Estimates, from a fitted model

Columns: ML-estimated formation enthalpy [eV atom⁻¹]; ML-estimated atomic volume Ω [Å³/atom]
UTi$_5$, 0.00 18.61
UTi$_4$, 0.00 18.90
tetragonal UIn$_2$ (No. 141), -0.22 25.2
FeUS4, -1.12 20.2
PtU$_6$, -0.19 21.5
Na2US4, -1.45 24.1
Am3Al2As2I3O11, -2.50 17.95
PuInNi2, -0.36 17.46
U$_2$GeH$_4$Se$_{10}$, -0.62 23.5
U$_{1.2}$Ti$_{1.8}$O$_6$, -3.48 12.47
KAcF$_4$, -4.04 17.28
PuCd$_3$Hg$_3$Te$_8$, -0.50 32.2
Rb2UB6, -0.26 15.31
PuKTl2Cl6, -1.88 31.1
U$_{1.8}$Ti$_{1.2}$O$_6$, -3.55 12.56
Th3Pt4, -1.24 22.4